Machine-learning estimates, not calculations

Within surrogate HSE06, O on Hf's site next to Re on Hf's site in monoclinic HfO2 in P21/c (remark: shallow levels aren't counted) is found to have a (4+/3+) thermodynamic transition level above the valence band edge of 0.59 eV.